Estimates, from a fitted model

For each compound: ML-estimated ionization potential [eV]; ML-estimated Debye temperature [K]; ML-estimated band gap energy [eV]; ML-estimated tensile modulus [GPa]; ML-estimated volume modulus [GPa]
TeH6CNCl3: 6.26, 185, 2.63, 12.9, 10.5
CsVN2: 3.69, 310, 1.51, 90, 73
zirconium tetraiodide: 6.50, 113, 2.38, 17.2, 11.1
Zn1.6Sn0.4N2: 5.52, 468, 1.49, 184, 149
Zn2.73In0.0036Al0.1764N2: 5.32, 443, 1.79, 166, 150
germylene: 6.90, 241, 4.64, 22.4, 10.3